# Estimates from a network trained on simulations for real and hypothetical materials (not simulated directly)

Q: What does ML-DFT (PBEsol) give for Si₃W₂ (0 0 1) in I4/mmm, #139?
A: The work function is 4.5 eV.

Q: What does ML-r2SCAN meta-GGA give for Mo₅Fe₄ (1 1 2) in I4/mmm, #139?
A: The work function is 4.1 eV.

Task: estimate the ML-r2SCAN meta-GGA result for Ta₄Zr₄C₂N₃ (0 0 1) in I4₁/acd, #142.
Answer: work function 2.5 eV

Task: estimate the ML-r2SCAN+rVV10 result for Pd₄Sn₃ (32̄1̄2) in R3̄, #148.
Answer: work function 4.7 eV